Machine-learning estimates for real and hypothetical materials (not calculations):

crystal  space group  method  reflectivity for light of wavelength 550 nm [%]
tetragonal Y2ScPt2  #127  ML-r²SCAN  53.3
tetragonal Y4Sb3Ga  #123  ML-r²SCAN  38.3
tetragonal Sr2Pt3CuZn4  #115  ML-r²SCAN  60.6
tetragonal Mg2Ni4SeSb3  #115  ML-r²SCAN  39.1
La4NiSe2S  P2/m  ML-r²SCAN  24.7
orthorhombic ReCoZr  #62  ML-r²SCAN  57.5
cubic Sr3SnO  #221  ML-r2SCAN+rVV10  34.9
orthorhombic Ba3Sr2Ag5  #63  ML-r²SCAN  56.6
tetragonal Ti2RhPd2CeAl2  #115  ML-r²SCAN  48.3
FeZnRhGe  F-43m  ML-r²SCAN  53.7
tetragonal Mn9Ga7  #99  ML-r²SCAN  53.0
Ti2WAlAs  P4/mmm  ML-r²SCAN  54.0
tetragonal TiSn3Se4S4  #123  ML-r²SCAN  31.4
tetragonal Zn5Ga2Ag6Sn5  #140  ML-r²SCAN  79.5
trigonal Sr2Mg12Ga7  #147  ML-r²SCAN  70.0
monoclinic CaAgMg3  #8  ML-r²SCAN  76.6
orthorhombic Y3Al2Fe2Rh2  #71  ML-r²SCAN  53.2
monoclinic La3Pd4Zn2  #12  ML-r²SCAN  45.2
Y3Mg10Al2Ag6Sn6  P63mc  ML-r²SCAN  60.3
trigonal Ta2Rh3In  #164  ML-r²SCAN  49.3
tetragonal AuZr3Co4  #139  ML-r²SCAN  52.2
monoclinic Sr8Sn2Ge  #12  ML-r²SCAN  45.1
tetragonal Ti8Ag  #139  ML-r²SCAN  52.4
orthorhombic Sr2CaPt  #63  ML-r²SCAN  58.8
Mg6AuPd5  Cmmm  ML-r²SCAN  62.9
Mg3Hf2TaN6  C2/m  ML-r²SCAN  16.5
orthorhombic TiSn3Sb5  #65  ML-r2SCAN+rVV10  70.0
orthorhombic Sr3Au2Sn3  #63  ML-r²SCAN  49.9
tetragonal Cr4Cu3P8  #115  ML-r²SCAN  49.3
tetragonal ScTiNi2  #123  ML-r²SCAN  40.4
orthorhombic MnIn3Ga2  #65  ML-r²SCAN  73.6
rhombohedral Li2PbZr3N4  #166  ML-r²SCAN  43.8